Estimated by a model fitted to DFT

Calculations on a pair made of the Li interstitial and the Co interstitial in cubic yttrium(III) oxide with ML-estimated HSE06 yield a binding energy (positive if they attract) (between neutral defects) of 0.7 eV. With ML-HSE06, we obtain for a pair made of an Y-on-Zr substitution and a B-on-Zr substitution in ordered Hf0.5Zr0.5O2 (Pc) (an ordered alloy) (remark: shallow levels aren't counted) a transition level above valence band (+1/0) of 0.69 eV. Calculations on diffusion of the F_O-V_O complex in rutile titania (P4_2/mnm) (charge state +3) with surrogate HSE06 yield a migration barrier of 0.99 eV. With ML-HSE06, we obtain for Be on Hf's site next to Mg on Hf's site in monoclinic HfO2 (P21/c) (remark: shallow levels aren't counted) a transition level above valence band (0/-1) of 1.44 eV. Calculations on a pair made of a S-on-O substitution and a Fe-on-Zr substitution in monoclinic zirconium oxide (P2_1/c) with ML-HSE06 yield a binding energy (positive if they attract) (Fe_Zr(-2) + S_O(0) → Fe_Zr–S_O(-2)) of 0.76 eV. With estimated HSE06, we obtain for La migration by the vacancy mechanism in Ga2O3 (C2/m) (β-phase, on Ga's site, paired with a vacancy of Ga, charge -3) a migration barrier of 2.37 eV. Calculations on a pair made of the vanadium interstitial and the Na interstitial in Si (elemental silicon) with ML-HSE06 (remark: shallow levels aren't counted) yield a transition level above valence band (+2/+1) of 0.57 eV. Calculations on a pair made of the Li interstitial and the F interstitial in alpha-quartz silicon dioxide with estimated HSE06 yield a binding energy (positive if they attract) (F_i(-1) + Li_i(-1) → F_i–Li_i(-2)) of -0.19 eV. Calculations on a pair made of the vanadium interstitial and an As-on-O substitution in cubic cerium(IV) oxide with ML-estimated HSE06 yield a binding energy (positive if they attract) (As_O(-1) + vanadium_i(-1) → As_O–vanadium_i(-2)) of 0.63 eV. Calculations on a pair made of interstitial N and an Ag-on-Ga substitution in GaN (gallium(III) nitride) with ML-predicted HSE06 yield a binding energy (positive if they attract) (Ag_Ga(0) + N_i(+2) → Ag_Ga–N_i(+2)) of 2.07 eV. With ML-estimated HSE06, we obtain for a pair made of a substitutional Si atom and a substitutional B atom in diamond (carbon) a binding energy (positive if they attract) (B_C(-1) + Si_C(0) → B_C–Si_C(-1)) of -1.37 eV. With ML-estimated HSE06, we obtain for Cl on As's site next to interstitial Cr in zinc-blende GaAs (F-43m) a binding energy (positive if they attract) (Cl_As(+2) + Cr_i(+1) → Cl_As–Cr_i(+3)) of -0.44 eV.